The numbers that follow are not calculations or measurements: all are machine-learned estimates of what the specified method would give. Some random noise has been added.

The short answer is that the surrogate r2SCAN meta-GGA energy of segregation (dopant at the optimal interface site minus dopant in the semiconductor) for an extra Hf atom between lattice sites placed at the Ti3Rh5-on-Si(111) interface (remark: an idealized interface) is -3.0 eV.
Density functional theory with surrogate r2SCAN meta-GGA puts the dopant segregation energy for one Cl atom in an interstitial position in the interfacial region of ScGe (CrB type)/SiGe(110) (remark: an idealized interface) at -1.90 eV.
The segregation energy per dopant atom obtained with surrogate r2SCAN meta-GGA for one Co atom in an interstitial position sitting between the amorphous HfO1.22N0.52 film and the SiGe(100) surface (remark: an idealized interface; a learned potential made the glass) is -0.1 eV.
Within surrogate r2SCAN meta-GGA, the energy of segregation (dopant at the optimal interface site minus dopant in the semiconductor) for the Pt interstitial at an interface site in the NbGe2 (CrSi2 type)/Si(110) stack (remark: an idealized interface) comes to -2.7 eV.
The surrogate r2SCAN meta-GGA result for the dopant segregation energy of the Ca (fcc)/Si(110) heterointerface hosting a single Cu interstitial (remark: an idealized interface) is -2.2 eV.
The surrogate r2SCAN meta-GGA value of the dopant segregation energy (positive if the dopant prefers the semiconductor interior to every interface site) for Al at an interstitial site located at the Si(110)/Ca5Ge3 boundary (remark: an idealized interface) is -2.4 eV.
Surrogate r2SCAN meta-GGA | Mg on the Ge sublattice at the V3Ge/Ge(110) interface (remark: an idealized interface) | segregation energy (final minus initial energy as the dopant leaves the semiconductor interior for the best interface site) | -1.4 eV
Within the surrogate r2SCAN meta-GGA approximation, the segregation energy (dopant energy at the best interface site minus that inside the semiconductor) for interstitial Pd at an interface site in the amorphous Ta0.7La0.3O2.2/Si(100) stack (remark: an idealized interface; a learned potential made the glass) takes the value about -0.7 eV.
We consider the Ta2C/Si(100) interface with substitutional Te on the Si site (remark: an idealized interface), for which the surrogate r2SCAN meta-GGA best-site segregation energy (interface minus semiconductor interior) is -1.5 eV.
The short answer is that the surrogate r2SCAN meta-GGA dopant segregation energy for Cu3Se2 on Si(110) with substitutional As at the interface (remark: an idealized interface) is -1.1 eV.
Density functional theory with surrogate r2SCAN meta-GGA puts the interfacial dopant segregation energy for one Cr atom in an interstitial position sitting between the amorphous Ho0.7Si0.3O1.41N0.16 film and the Ge(100) surface (remark: an idealized interface; a learned potential made the glass) at -4.06 eV.
